Surrogate-model predictions

According to ML-HSE06, Pd on C's site next to interstitial Cl in 4H-SiC in P63mc (remark: shallow levels aren't counted) has a (2+/+) level relative to the valence band maximum of 0.69 eV.
At the ML-HSE06 level, the Mnᵢ–B_{Al} complex in α-alumina in R-3c shows a binding energy of the complex (positive if bound) for neutral pair from neutral constituents of 1.48 eV.